Neural-network predictions for possibly hypothetical materials.

Q: What does ML-r²SCAN give for OSc2Se2 (space group Cmcm, #63)?
A: The polaron effective mass mp* (holes) is 0.51 m_e.

Task: estimate the ML-r²SCAN result for CaCu2Ge2 (space group I4/mmm).
Answer: resistivity–mean free path product (ρλ) 12.5 ×10⁻¹⁶ Ω m²

Task: estimate the ML-r²SCAN result for FeK4Te3 (space group P-6m2, #187).
Answer: modulus of elasticity 21.0 GPa

Task: estimate the ML-r²SCAN result for AlPt2Zn2 (space group Im-3m, #229).
Answer: −Re(ε)/Im(ε) at a wavelength of 633 nm 0.67